1. orthorhombic TiSi [Pnma], point defect V_Ti (q = 0), Ti-rich limit: ML-r2SCAN formation energy 3.47 eV
2. P6/mmm LaCu2(10-11) on P-3m1 Sm2O2Se(01-11): ML-r2SCAN+rVV10 with HSE06 band edges (remark: this method failed a lab check; 4f levels left out) n-SBH 0.71 eV
3. MoB/6H-SiC(0001) stack: ML-r2SCAN with HSE06 band edges (remark: this method failed a lab check) n-SBH 0.97 eV
4. rhombohedral Ti2NiMgO6 [R3]: ML-HSE06 estimated energy band gap 4.55 eV
5. cubic GaSnRh2 [Fm-3m]: ML-r2SCAN estimated energy band gap 0.00 eV
6. monoclinic BiTlLi4O6 [C2], point defect Bi_i, optimal growth conditions for forming the defect: ML-r2SCAN with HSE06 band edges (remark: further charges may be stable) defect formation energy at mid-gap 2.10 eV
7. junction between In0.125Al0.4375Ga0.4375As and AlAs on a (110) GaAs substrate: ML-HSE06 + SOC (remark: this method failed a lab check) ΔEv (In0.125Al0.4375Ga0.4375As relative to AlAs) 0.40 eV
8. melt-quenched amorphous Se14Si55Te31: ML-r2SCAN+rVV10 (remark: a learned potential made the glass) formation energy 0.00 eV/atom
9. tetragonal Al2ZnGeAs4 [I-42m]: ML-r2SCAN valence-band hole effective mass 0.42 m0
10. tetragonal InPt2Zr2Sb [I-42d]: ML-r2SCAN static k value 20.7
11. Y6Rh2Ge [Immm]: ML-r2SCAN Drude plasma energy ħΩ_p 1.56 eV
12. melt-quenched amorphous As4S79Se17: ML-r2SCAN (remark: a learned potential made the glass) static dielectric constant ε0 5.21
13. monoclinic VInSr [C2/m]: ML-r2SCAN elastic shear modulus 23.2 GPa
14. monoclinic Nb2CaRb2O7 [C2/m]: ML-r2SCAN average electron effective mass 0.60 m0
15. junction between β-Al1.5In0.5O3 and β-Al0.75In0.5Ga0.75O3 on a (001) β-AlIn0.25Ga0.75O3 substrate: an ML model of a dielectric-dependent hybrid + SOC (remark: this method failed a lab check) ΔEc (β-Al0.75In0.5Ga0.75O3 relative to β-Al1.5In0.5O3) -0.77 eV
16. MgPdIn [P-62m]: ML-PBEsol + SOC intrinsic resistivity at 300 K 16.1 μΩ·cm